{"compound": "IrZn₂Sb", "space_group": "R-3m, #166", "system": "neutral iridium monovacancy (V_Ir), Ir-rich", "method": "ML-r2SCAN", "E_f [eV]": 0.76}
{"compound": "Ra₂Sr₁₅Mn₁₀Cd₃O₄₀", "space_group": "P4mm, #99", "method": "ML-r2SCAN+U", "estimated Eg [eV]": 0.84}